Rough figures, taken from calculations and perturbed at random.

[approximate hybrid DFT (HSE06)] The migration barrier for 3D percolation for Clᵢ diffusion in fluorite-type CaF₂ (+1 charge state) is about 0.8 eV.
The entry for S in place of N at the interface of In0.25Ga0.75N on GaN(0001) (0.95×10¹⁴ per cm²) records the approximate DFT (r2SCAN) E(solute at interface) − E(solute in bulk GaN) as -0.6 eV.
The approximate DFT (r2SCAN) result for the solute segregation energy at the strongest trapping site of Ti alloyed with Ag (T = 750 K) is -0.1 eV.
Turning to a pair made of a Ge-site vacancy and a Si-site vacancy (V_Ge–V_Si) in zinc blende Si₀.₅Ge₀.₅ (atomically ordered alloy) (remark: v_Ge–v_Si can rearrange into a lower defect; v_Ge(0) can rearrange into a lower defect), the approximate DFT (r2SCAN) E_bind for V_Ge⁰ + V_Si¹⁻ ⇌ (V_Ge–V_Si)¹⁻ (> 0 is attractive) amounts to about 1.90 eV.
For W₂B on a GaN(0001) substrate (remark: this method failed its lab check), the approximate r2SCAN with HSE06 band edges hole injection barrier is 1.9 eV.
The predicted energy for P-site substitution in the second In₀.₅Al₀.₅P atomic layer with respect to the main interfacial site for Se in place of P at the interface of In0.5Al0.5P on In0.5Ga0.5P(001) (1.55×10¹⁴ per cm²), using approximate DFT (r2SCAN), is about 0.00 eV.
At the approximate hybrid DFT (HSE06) level, the (0/1-) level relative to the valence band maximum for a pair made of a Hf substitutional on Si and a N substitutional on O (Hf_Si–N_O) in α-quartz SiO₂ (P3₂21, no. 154) is about 4.1 eV.
The approximate r2SCAN+rVV10 with HSE06 band edges hole injection barrier for a B2 VTc(100) contact to TiO₂(100) [P4₂/mnm] (remark: this method failed a lab check: a barrier's change between two metals on one substrate) is 3.08 eV.
In this work, the energy barrier for migration along [0 0 1] for C migration by the interstitial mechanism in ZrO2 (P21/c, monoclinic, charge +4) at the approximate DFT (r2SCAN) level is 1.29 eV.
This section concerns Fm-3m Pt(100) on P21/c NdCuS2(011) (remark: this method failed a lab check: work of separation), whose work of separation in approximate r2SCAN+rVV10 is 2.15 J/m^2.
Modelling Pm-3m RuAl(110) on P21/c Ba2TiO4(10-1) (remark: this method failed a lab check: a barrier's change between two metals on one substrate) with approximate r2SCAN+rVV10 with HSE06 band edges, one finds that the hole injection barrier is about 3.48 eV.
Based on approximate r2SCAN+rVV10, the Wad (unrelaxed) for 1L SnSe in contact with Ni(111) (remark: the sheet didn't stay whole) is estimated at about 1.41 J/m^2.
Approximate hybrid DFT (HSE06) | Clᵢ diffusion in zinc blende BN (-1 charge state) (remark: The final single points moved r2SCAN's barrier by +0.13 eV, so it depends on the k-points, or on which electronic state a run finds; At the highest saddle the closed shell isn't the lowest electronic state; If the spin changes on the way, to 2 unpaired electrons, the barrier in r2SCAN in the smaller cell could be as low as 2.69 eV) | migration barrier for 3D percolation | 2.9 eV
With the approximate r2SCAN+rVV10 functional, the Wad (unrelaxed) for 1L HfSe₂ in contact with Cu(111) works out to about 1.27 J/m^2.
The approximate r2SCAN+rVV10 with HSE06 band edges number for the conduction band step from ZrSSe to WSeS of WSeS on ZrSSe is about 0.84 eV.
What does approximate DFT (r2SCAN) give for the upper limit of the migration energy for three-dimensional diffusion of Auᵢ diffusion in monoclinic ZrO₂ (+3 charge state)? 3.73 eV.
For a system consisting of Alᵢ diffusion in polar orthorhombic HfO₂ (+1 charge state), the approximate DFT (r2SCAN) energy barrier for migration along [0 0 1] is 2.06 eV.
